Within ML-r2SCAN, the v_Be^× defect in cubic ordered BeSe0.25S0.75 (P-43m, cubic) (at the Be-rich extreme) is found to have a formation energy of 4.7 eV.

Within ML-r2SCAN, the v_Co^× defect in tetragonal Co2WC8N8 (I4/mcm, tetragonal) (at the Co-rich extreme) is found to have a formation energy of 3.7 eV.

The v_Ba^× defect in cubic BaSe (Fm-3m, cubic) (at the Ba-rich extreme) was studied in ML-r2SCAN, where its formation energy equals 7.6 eV.

Within ML-r2SCAN, the v_Si^× defect in cubic Mo4GaSi8 (F-43m, cubic) (at the Si-rich extreme) is found to have a formation energy of 1.2 eV.

Within ML-r2SCAN, the v_N^× defect in monoclinic MoTa7N12 (Pm, monoclinic) (at the N-rich extreme) is found to have a formation energy of 1.6 eV.

The v_Sc^× defect in monoclinic GaSc2O4 (C2/m, monoclinic) (at the Sc-rich extreme) was studied in ML-r2SCAN, where its formation energy equals 9.9 eV.

Within ML-r2SCAN, a neutral Ga vacancy in CaCu2Ga2 (I4/mmm) (Ga-rich) is found to have a formation energy of 1.5 eV.

The v_O^× defect in triclinic Ru7Sr2O18 (P-1, triclinic) (at the O-rich extreme) was studied in ML-r2SCAN, where its formation energy equals 2.5 eV.

Within ML-r2SCAN, the v_N^× defect in tetragonal ZnTi3N (P4/mbm, tetragonal) (at the N-rich extreme) is found to have a formation energy of 4.8 eV.

A neutral N vacancy in HfTi2TaAu2N2 (P21/m) (N-rich) was studied in ML-r2SCAN, where its formation energy equals 4.1 eV.

The v_Al^× defect in tetragonal AlCuTe2 (I-42d, tetragonal) (at the Al-rich extreme) was studied in ML-r2SCAN+rVV10, where its formation energy equals 2.4 eV.

Within ML-r2SCAN, the v_O^× defect in rhombohedral WTe7O24 (R-3, rhombohedral) (at the O-rich extreme) is found to have a formation energy of 2.1 eV.

A neutral Pd vacancy in ZrPd6Ag (P4/mmm) (Pd-rich) was studied in ML-r2SCAN, where its formation energy equals 1.3 eV.

Within ML-r2SCAN, the v_O^× defect in orthorhombic YbNaSiO4 (Pnma, orthorhombic) (at the O-rich extreme) is found to have a formation energy of 5.5 eV.

The v_Se^× defect in orthorhombic LaBiSe3 (Pnma, orthorhombic) (at the Se-rich extreme) was studied in ML-r2SCAN+D4, where its formation energy equals 2.2 eV.

The v_Sn^× defect in tetragonal Sn6Ca11O3 (I4/mcm, tetragonal) (at the Sn-rich extreme) was studied in ML-r2SCAN, where its formation energy equals 2.0 eV.

A neutral O vacancy in BaInTiNbO6 (R3m) (O-rich) was studied in ML-r2SCAN+rVV10, where its formation energy equals 5.3 eV.

The v_O^× defect in monoclinic W2ZnBeMgO9 (Cc, monoclinic) (at the O-rich extreme) was studied in ML-HSE06, where its formation energy equals 5.1 eV.

A neutral Ge vacancy in Sr5Ge3 (I4/mcm) (Ge-rich) was studied in ML-r2SCAN, where its formation energy equals 2.0 eV.

The v_Sn^× defect in cubic SnCuNiSc (F-43m, cubic) (at the Sn-rich extreme) was studied in ML-r2SCAN, where its formation energy equals 2.1 eV.

A neutral Pd vacancy in Pd2SIr3Ge4 (P-4m2) (Pd-rich) was studied in ML-r2SCAN, where its formation energy equals 1.1 eV.

Within ML-r2SCAN, the v_Mo^× defect in rhombohedral MoZn3O6 (R3, rhombohedral) (at the Mo-rich extreme) is found to have a formation energy of 13.1 eV.

The Va_Zr^× defect in tetragonal VZr2Ge2 (P4/mbm, tetragonal) (at the Zr-rich extreme) was studied in ML-r2SCAN, where its formation energy equals 4.0 eV.

Within ML-r2SCAN, the v_Mg^× defect in hexagonal Pt7Mg12Ca2 (P-6, hexagonal) (at the Mg-rich extreme) is found to have a formation energy of 1.6 eV.